formula & theory & remark & static dielectric constant \\
\hline
amorphous Si83H12O5 at 2.153 g/cm³ & ML-DFT-r2SCAN & a learned potential made the glass & 13.6 \\
amorphous 83SnO₂·17ZrO₂ & ML-DFT-r2SCAN & a learned potential made the glass & 15.6 \\
amorphous P92Hf8 oxynitride with 33% N & ML-DFT-r2SCAN & a learned potential made the glass & 6.27 \\
amorphous 76.5HfO₂·21.4ZrO₂·2La₂O₃ & ML-DFT-r2SCAN & a learned potential made the glass & 20.5 \\
amorphous In64Si21Zr10Zn5 oxide & ML-DFT-r2SCAN & a learned potential made the glass & 14.0 \\
amorphous Te77Hf13Zn6Ni4 oxide & ML-DFT-r2SCAN & a learned potential made the glass & 19.3 \\
amorphous 94SnO₂·6SiO₂ & ML-DFT-r2SCAN & a learned potential made the glass & 14.2 \\
amorphous 82.5TiO₂·11.6HfO₂·5.8P₂O₅ & ML-DFT-r2SCAN & a learned potential made the glass & 23.5 \\
amorphous 49.5BaO·40.2ZnO·7.2ZrO₂·3.1Al₂O₃ & ML-DFT-r2SCAN & a learned potential made the glass & 15.1 \\
amorphous Ge29As4P67 & ML-DFT-r2SCAN & a learned potential made the glass & 13.6 \\
amorphous Sn61Al26Te13 oxide & ML-DFT-r2SCAN & a learned potential made the glass & 13.5 \\
a-In₁₇As₄₅Se₃₈ & ML-DFT-r2SCAN & a learned potential made the glass & 17.1 \\
amorphous 80.2Nb₂O₅·19.8TiO₂ & ML-DFT-r2SCAN & a learned potential made the glass & 25.2 \\
amorphous 49.7SiO₂·29.8HfO₂·10.5La₂O₃·9.9TiO₂ & ML-DFT-r2SCAN & a learned potential made the glass & 11.9 \\
amorphous 75.7HfO₂·7.3Ta₂O₅·5.6Al₂O₃·11.3ZrO₂ & ML-DFT-r2SCAN & a learned potential made the glass & 18.8 \\
amorphous 54.3SiO₂·15.6Y₂O₃·30.1HfO₂ & ML-DFT-r2SCAN & a learned potential made the glass & 10.6 \\
amorphous Si54Hf30Al16 oxide & ML-DFT-r2SCAN & a learned potential made the glass & 7.33 \\
amorphous 76.6ZrO₂·17CaO·6.4Al₂O₃ & ML-DFT-r2SCAN & a learned potential made the glass & 20.2 \\
amorphous 33.9Ga₂O₃·23.6In₂O₃·28.3SnO₂·14.2ZnO & ML-DFT-r2SCAN & a learned potential made the glass & 13.9 \\
amorphous 31.9Al₂O₃·55.1HfO₂·13Ta₂O₅ & ML-DFT-r2SCAN & a learned potential made the glass & 14.5 \\
amorphous Mo85Nb15 oxide & ML-DFT-r2SCAN & a learned potential made the glass & 14.8 \\
amorphous 63.1ZrO₂·19Ta₂O₅·17.9SiO₂ & ML-DFT-r2SCAN & a learned potential made the glass & 17.8 \\
amorphous 35.1La₂O₃·52.7SiO₂·12.2GeO₂ & ML-DFT-r2SCAN & a learned potential made the glass & 14.7 \\
a-In₃₅Sb₅₃Se₁₂ & ML-DFT-r2SCAN & a learned potential made the glass & 33.0 \\